compound & space group & method & remark & result \\
\hline
tetragonal HgNa₂GeSe₄ & I-42m & ML-HSE06 hybrid DFT & - & estimated band gap 1.76 eV \\
ZrVSi on ZnO(000-1) & - & ML-r2SCAN with HSE06 band edges & this method failed a lab check & n-type SBH 0.18 eV \\